Machine-learning estimates for materials that may not exist.

[ML-PBEsol] Fe4AlGe3 [P4/mmm]: shear modulus of elasticity = 108 GPa
[ML-r2SCAN] NiNbAsS₂ [Cmc2₁, No. 36]: shear modulus of elasticity = 41.1 GPa
[ML-r2SCAN] tungsten molybdenum gallium boride (WMo₂GaB₃) [P1, No. 1]: shear modulus of elasticity = 161 GPa
[ML-PBEsol] BeGaCrSe4 [Imma]: shear modulus of elasticity = 41.4 GPa
[ML-r2SCAN] neodymium yttrium antimonide (NdYSb₂) [P1, No. 1]: shear modulus of elasticity = 36.9 GPa
[ML-r²SCAN+rVV10] barium tin telluride (BaSn₂Te₄) [I422, No. 97]: shear modulus of elasticity = 10.5 GPa
[ML-r²SCAN+rVV10] C3H16F7N [P63]: shear modulus of elasticity = 7.2 GPa
[ML-r2SCAN] intermetallic Ta₈Sn [R3̄, No. 148]: shear modulus of elasticity = 58 GPa
[ML-r2SCAN] ZnCuOSe [P4/nmm, No. 129]: shear modulus of elasticity = 23.5 GPa
[ML-r2SCAN] Sr2LaAu2 [P4/mbm]: shear modulus of elasticity = 16.0 GPa
[ML-PBEsol] magnesium palladium antimonide (Mg₂Pd₃Sb) [P3̄m1, No. 164]: shear modulus of elasticity = 35.8 GPa
[ML-r2SCAN] Cu2PtC [Cmcm]: shear modulus of elasticity = 54 GPa
[ML-r2SCAN] magnesium zinc fluoride (MgZn₂F₆) [P3̄1m, No. 162]: shear modulus of elasticity = 45.7 GPa
[ML-r2SCAN] intermetallic Ba₈La₄Ta₁₅Cr₁₅ [C2/m, No. 12]: shear modulus of elasticity = 18.4 GPa
[ML-r2SCAN] intermetallic Sc₂Ni₅Al₃ [R3̄m, No. 166]: shear modulus of elasticity = 59 GPa
[ML-r2SCAN] ThCu3AgS3 [Cmm2]: shear modulus of elasticity = 27.9 GPa